ML MoSSe (S side down)/IrO2(110) interface; ML-r2SCAN+rVV10; work of separation without relaxation 0.5 J/m^2
ML ZrS3/Ru(11-20) interface; ML-r2SCAN+rVV10; work of separation without relaxation 5.1 J/m^2
ML PtSe2/Td-WTe2 interface; ML-r2SCAN+rVV10; work of separation without relaxation 0.3 J/m^2
monolayer α-In2Se3 (octahedral In down) on ZrSiS; ML-r2SCAN+rVV10; work of separation without relaxation 0.3 J/m^2
ML Bi2Se3/Zr(0001) interface; ML-r2SCAN+rVV10; work of separation without relaxation 5.4 J/m^2
ML MoSSe (Se side down)/Ta2Se interface; ML-r2SCAN+rVV10; work of separation without relaxation 0.3 J/m^2
monolayer GeSe on Sb(0001); ML-r2SCAN+rVV10; work of separation without relaxation 0.4 J/m^2
ML InSe/graphite interface; ML-r2SCAN+rVV10; work of separation without relaxation 0.3 J/m^2
ML TiS3/Cd(10-10) interface; ML-r2SCAN+rVV10; work of separation without relaxation 0.5 J/m^2
monolayer WSSe (S side down) on TiC(100); ML-r2SCAN+rVV10; work of separation without relaxation 0.4 J/m^2
ML BiOBr/NbS2 interface; ML-r2SCAN+rVV10; work of separation without relaxation 0.2 J/m^2
ML WS2/NbS2 interface; ML-r2SCAN+rVV10; work of separation without relaxation 0.3 J/m^2